cubic SrZrAl3 [Pm-3m, No. 221]; ML-DFT (r2SCAN); formation energy -0.25 eV per atom
CaSnO3–LaScO3 heterointerface on KTaO3(001); an ML model of a dielectric-dependent hybrid + SOC (remark: this method failed a lab check); valence band offset ΔE_v (positive if lower in LaScO3) -0.87 eV
rhombohedral SiBiF7 [R3m, No. 160]; ML-hybrid DFT (HSE06); predicted bandgap energy 7.04 eV
tetragonal Y4RhZn3 [P4/mmm, No. 123]; ML-DFT (r2SCAN); elastic shear modulus 36.7 GPa
rock-salt NbN(100)/Gd3GaO6(110) interface; ML-r2SCAN+rVV10 with HSE06 band edges (remark: this method failed a lab check; 4f levels left out); Schottky barrier to the conduction band 1.36 eV
Sb2Se3(100)/TaN(11-20) (P-6m2) junction; ML-r2SCAN+rVV10 (remark: this method failed a lab check); work of separation 2.20 J/m^2
monoclinic barium monoaluminate [C2, No. 5]; ML-DFT (r2SCAN); electron effective mass 0.45 mₑ
NaTmS2(10-14)/CuGaTe2(110) junction; ML-r2SCAN+rVV10 (remark: this method failed a lab check); work of separation 0.45 J/m^2